MnNi3Al2 in P4/mmm / ML-DFT (r2SCAN) / ħω_p: 5.5 eV